Learned estimates of DFT results for real and hypothetical materials (not simulated directly):

crystal; symmetry; case; method; remark; result
Bi; R-3m; Al at infinite dilution; ML-r2SCAN+rVV10; -; solution energy relative to the elemental solute 0.83 eV
amorphous Si57Sc26Mg12Ta5 oxide; -; -; ML-r2SCAN; a learned potential made the glass; predicted bandgap with tail states 4.25 eV